Values estimated by a neural network for known or invented materials

Formula & Space group & Case & Theory & Remark & Transition level ε(+/0) measured from the VBM [eV] \\
\hline
Cu2GaAlO4 & P-3m1 & N on Al's site & ML-HSE06 & further charges may be stable & 0.66 \\
Ca2SiS4 & Pnma & Si on S's site & ML-r²SCAN with HSE06 band edges & further charges may be stable & 1.87 \\
Bi6V4TaSr5O26 & P-1 & La_Sr defect & ML-HSE06 & further charges may be stable & 1.57 \\
BaO & Fm-3m & interstitial H & ML-HSE06 & further charges may be stable & 2.99 \\
Mg2BaAs2 & P-3m1 & Li_Mg defect & ML-HSE06 & further charges may be stable & 0.01 \\
Co2Ge3Te3 & R-3 & I_Te defect & ML-r²SCAN with HSE06 band edges & further charges may be stable & 1.01 \\
Y2O2S & P-3 & Zr_Y defect & ML-HSE06 & further charges may be stable & 3.73 \\
Se2Te3 & C2/m & N_Se defect & ML-HSE06 & further charges may be stable & 0.07 \\
MgCu2GeSe3S & Cm & In_Mg defect & ML-DD-RSH-CAM & further charges may be stable & 1.78 \\
In2SrS4 & Fddd & Ru_In defect & ML-r²SCAN+rVV10 with HSE06 band edges & further charges may be stable & 1.36 \\
ZnSe & F-43m & Ru_Se defect & ML-HSE06 & further charges may be stable & 0.65 \\
Be2Na4K2O5 & P4_2/mnm & N_O defect & ML-HSE06 & further charges may be stable & 0.19 \\
SrS3 & Aea2 & F_S defect & ML-DD-RSH-CAM & further charges may be stable & 0.25 \\
SnCu2FeCdSe6 & Pnna & Sn_Cu defect & ML-HSE06 & further charges may be stable & 1.05 \\
ordered Cd0.5Zn0.5Se & I-42d & Pm_Cd defect & ML-HSE06 & further charges may be stable; 4f levels left out & 1.90 \\
HfS2 & P6_3/mmc & Cu_i defect & ML-HSE06 & further charges may be stable & 1.86 \\
NdCsSb4O12 & P-31m & Nb_Sb defect & ML-HSE06 & further charges may be stable; 4f levels left out & 0.87 \\
Ag5RbTe3 & P4_2/mnm & Sr_Ag defect & ML-HSE06 & further charges may be stable & 0.44 \\
Rb2PdF6 & Fm-3m & interstitial H & ML-r²SCAN with HSE06 band edges & further charges may be stable & 2.32 \\
Mg2GeSe4 & Pnma & Sb_Ge defect & ML-HSE06 & further charges may be stable & 1.54 \\
CaCuSF & P4/nmm & Ce on Ca's site & ML-DD-RSH-CAM & further charges may be stable & 3.20 \\
PdGeO4 & C2/m & N_O defect & ML-r²SCAN+rVV10 with HSE06 band edges & further charges may be stable & 0.41 \\
V2MgAg2RaO8 & P-3 & Sb_O defect & ML-DD-RSH-CAM & further charges may be stable & 3.02 \\
Zn4SiN4 & P2_1/c & Al_Zn defect & ML-r²SCAN with HSE06 band edges & further charges may be stable & 2.06 \\
SnMgO3 & R3c & C_Sn defect & ML-HSE06 & further charges may be stable & 1.35 \\
KAsF6 & R-3m & Se_F defect & ML-r²SCAN with HSE06 band edges & further charges may be stable & 3.45 \\
LuNbO4 & P2/c & interstitial H & ML-DD-RSH-CAM & further charges may be stable & 4.52 \\
HfSrN2 & P4/nmm & Sr_i defect & ML-r²SCAN with HSE06 band edges & further charges may be stable & 2.47 \\
Ga2MgSe4 & Pbam & V_Se defect & ML-HSE06 & further charges may be stable & 1.01 \\
CuLa3GeS7 & P6_3 & substitutional vanadium on the lanthanum site & ML-r²SCAN with HSE06 band edges & further charges may be stable & 0.62 \\
Ra2SiSb4 & I-42d & Ra_i defect & ML-r²SCAN with HSE06 band edges & further charges may be stable & 0.88 \\